| compound | method | remark | formation energy per atom (ΔEf) [eV per atom] |
|---|---|---|---|
| a-Ga–S (26 at.% Ga and 74 at.% S) | ML-r²SCAN+D3 | a learned potential made the glass | -0.33 |
| amorphous Si67Al33 oxide | ML-r²SCAN | a learned potential made the glass | -2.95 |
| a-As–Sb–Se (12 at.% As, 12 at.% Sb and 76 at.% Se) | ML-r²SCAN+D3 | a learned potential made the glass | -0.01 |
| a-Si–Sb–Se–S (9 at.% Si, 21 at.% Sb, 56 at.% Se and 14 at.% S) | ML-r²SCAN+D3 | a learned potential made the glass | -0.21 |